Estimates only: a machine-learned model predicted what each named method would give, and no value below is a calculation or measurement. Some random noise has been added.

This section concerns palladium at an interstitial site complexed with a missing sulfur atom in 2H-MoS2 (P63/mmc, hexagonal), whose association energy (neutral defects, positive if bound) in surrogate HSE06 is 2.4 eV.
Q: What is the surrogate HSE06 binding energy of the complex (neutral defects, energy released on pairing) for S on O's site next to interstitial O in α-Al2O3 (R-3c)? A: 0.09 eV.
Within the surrogate HSE06 approximation, the binding energy (positive if they attract) (between neutral defects) for Ga incorporated on the In sublattice adjacent to Si incorporated on the O sublattice (Ga_{In}–Si_{O}) in bixbyite indium sesquioxide (No. 206) takes the value 0.80 eV.
The pairing energy (positive means attraction) for neutral defects for a scandium atom occupying a silicon lattice site complexed with a molybdenum atom occupying a hafnium lattice site in hafnon (hafnium(IV) silicate), according to surrogate HSE06, is 1.8 eV.
The value we adopt for the surrogate HSE06 binding energy E_b for neutral pair from neutral constituents (positive if bound) of Mo on Al's site next to interstitial Pt in theta-Al2O3 (C2/m) is about 1.31 eV.
The predicted association energy for neutral pair from neutral constituents (energy cost of separating the pair) for the In–Hf complex (In_C–Hf_i) in carbon (Fd-3m), using surrogate HSE06, is 5.8 eV.
In this work, the complex binding energy for neutral pair from neutral constituents (positive means attraction) for a hafnium-for-gallium substitution adjacent to an aluminum-for-gallium substitution in zincblende gallium phosphide at the surrogate HSE06 level is about 0.5 eV.
At the surrogate HSE06 level, the pairing energy for neutral defects (positive if bound) for a complex of an interstitial F atom and Br replacing O (F_i–Br_O) in rutile O2Ti (P4_2/mnm, tetragonal) is about 2.44 eV.
The short answer is that the surrogate HSE06 E_bind for neutral defects (isolated defects minus complex) for Na on Al's site next to Sb on As's site in zinc-blende AlAs (F-43m) is about 0.1 eV.
For the binding energy of the complex (> 0 is attractive) for neutral defects of Cr on Cd's site next to Li on Cd's site in zinc-blende CdTe (F-43m), surrogate HSE06 yields 1.5 eV.
